Surrogate-model predictions

{"formula": "Pnma Pt2Ge3(001) on I41md NbP(001)", "xc": "ML-estimated r2SCAN+rVV10", "work of separation W_sep [J/m²]": 3.56}
{"formula": "I4/mmm NbPd3(112) on C2/m Pt3Si(110)", "xc": "ML-estimated r2SCAN+rVV10", "work of separation W_sep [J/m²]": 3.93}
{"formula": "Pt₂Si(101)/TaNi₃(010) interface", "xc": "ML-estimated r2SCAN+rVV10", "work of separation W_sep [J/m²]": 3.87}
{"formula": "ZrW₂(110)/GdGaO₃(100) interface", "xc": "ML-estimated r2SCAN+rVV10", "remark": "this method failed a lab check: work of separation", "work of separation W_sep [J/m²]": 2.99}
{"formula": "Pt₃Ge(101)/Ta₂N(112̄1̄) interface", "xc": "ML-estimated r2SCAN+rVV10", "work of separation W_sep [J/m²]": 4.1}
{"formula": "Re(0001)/TaIr₃(100) interface", "xc": "ML-estimated r2SCAN+rVV10", "work of separation W_sep [J/m²]": 5.88}
{"formula": "IrO₂(100)/BaMg₂As₂(0001) interface", "xc": "ML-estimated r2SCAN+rVV10", "remark": "this method failed a lab check: work of separation", "work of separation W_sep [J/m²]": 1.83}
{"formula": "RuAl(110)/MnBi(101̄0) interface", "xc": "ML-estimated r2SCAN+rVV10", "work of separation W_sep [J/m²]": 2.44}
{"formula": "TaSi₂(101̄1)/Ta(111) interface", "xc": "ML-estimated r2SCAN+rVV10", "work of separation W_sep [J/m²]": 5.06}
{"formula": "FeSn(202̄1)/Nb₃Ge(100) interface", "xc": "ML-estimated r2SCAN+rVV10", "work of separation W_sep [J/m²]": 3.16}
{"formula": "rhombohedral LaAlO₃(112̄0)/SrCN₂(011̄2) interface", "xc": "ML-estimated r2SCAN+rVV10", "work of separation W_sep [J/m²]": 1.28}
{"formula": "Ta₂Si(101)/LaLuO₃(001) interface", "xc": "ML-estimated r2SCAN+rVV10", "remark": "this method failed a lab check: work of separation", "work of separation W_sep [J/m²]": 2.23}
{"formula": "CaTi₂O₄(001)/Ca₂Si(001) interface", "xc": "ML-estimated r2SCAN+rVV10", "remark": "this method failed a lab check: work of separation", "work of separation W_sep [J/m²]": 1.26}
{"formula": "Fe₄N(111)/Ho(0001) interface", "xc": "ML-estimated r2SCAN+rVV10", "work of separation W_sep [J/m²]": 3.67}
{"formula": "Pnma FeB(001) on Fm-3m Ca(100)", "xc": "ML-estimated r2SCAN+rVV10", "work of separation W_sep [J/m²]": 2.17}
{"formula": "Ni₃Si(110)/BaO₂(001) interface", "xc": "ML-estimated r2SCAN+rVV10", "remark": "this method failed a lab check: work of separation", "work of separation W_sep [J/m²]": 2.39}
{"formula": "PdHg(101)/Li₂PdO₂(001) interface", "xc": "ML-estimated r2SCAN+rVV10", "remark": "this method failed a lab check: work of separation", "work of separation W_sep [J/m²]": 0.63}
{"formula": "bcc W(100)/Ba₂ZrS₄(001) interface", "xc": "ML-estimated r2SCAN+rVV10", "remark": "this method failed a lab check: work of separation", "work of separation W_sep [J/m²]": 1.74}
{"formula": "Mo(110)/anti-anatase-type Mo₂N(100) stack", "xc": "ML-estimated r2SCAN+rVV10", "remark": "this method has passed no lab check, and failed one on pairs that react", "work of separation W_sep [J/m²]": 4.44}
{"formula": "MnGa(001)/LaSF(001) interface", "xc": "ML-estimated r2SCAN+rVV10", "remark": "this method failed a lab check: work of separation", "work of separation W_sep [J/m²]": 1.85}
{"formula": "TaRu(110)/Sr₄P₂O(101) interface", "xc": "ML-estimated r2SCAN+rVV10", "remark": "this method failed a lab check: work of separation", "work of separation W_sep [J/m²]": 1.8}
{"formula": "TiAl(001)/Ho₂O₂Se(0001) interface", "xc": "ML-estimated r2SCAN+rVV10", "remark": "this method failed a lab check: work of separation", "work of separation W_sep [J/m²]": 2.32}
{"formula": "Fm-3m Ir2P(100) on P-6m2 MoP(0001)", "xc": "ML-estimated r2SCAN+rVV10", "work of separation W_sep [J/m²]": 6.49}
{"formula": "CsAu(110)/LiZnN(110) interface", "xc": "ML-estimated r2SCAN+rVV10", "work of separation W_sep [J/m²]": 0.75}
{"formula": "R-3m KNdTe2(0001) on R-3m Al4C3(0001)", "xc": "ML-estimated r2SCAN+rVV10", "work of separation W_sep [J/m²]": 0.26}
{"formula": "LaPd₃(100)/FeNi(101) interface", "xc": "ML-estimated r2SCAN+rVV10", "work of separation W_sep [J/m²]": 3.34}
{"formula": "ScAlN₂(110) [wurtzite (10-10)]/InGaP₂(100) [zincblende (110)] interface", "xc": "ML-estimated r2SCAN+rVV10", "work of separation W_sep [J/m²]": 1.04}
{"formula": "YSb(100)/TiRu(100) interface", "xc": "ML-estimated r2SCAN+rVV10", "work of separation W_sep [J/m²]": 3.57}
{"formula": "Au(100)/Nb₃Pt(100) interface", "xc": "ML-estimated r2SCAN+rVV10", "work of separation W_sep [J/m²]": 3.82}
{"formula": "Cmc21 K2Se3(110) on R-3m GeSb2Te4(0001)", "xc": "ML-estimated r2SCAN+rVV10", "work of separation W_sep [J/m²]": 0.25}
{"formula": "LiPd(101̄0)/Ru₂Si(100) interface", "xc": "ML-estimated r2SCAN+rVV10", "work of separation W_sep [J/m²]": 3.71}
{"formula": "ScSb(100)/FeP₂(101) interface", "xc": "ML-estimated r2SCAN+rVV10", "remark": "this method failed a lab check: work of separation", "work of separation W_sep [J/m²]": 1.8}